Output of a DFT surrogate for known or invented materials (not calculations)

We ran ML-r2SCAN+U on Co4 Cu3 Mg1 O12 [Im3̄, #204] and found that its spin polarisation of current is -65 %.

When Fe1 Mn6 Sn6 [P6/mmm, #191] is calculated with ML-r²SCAN, the spin polarisation of current is 45 %.

When Ag1 Ca1 In3 Ru1 Zr4 [I4/mcm, #140] is calculated with ML-r²SCAN, the spin polarisation of current is 3 %.

When Ti7Mn2 [C2/m] is calculated with ML-r²SCAN, the spin polarisation of current is 7 %.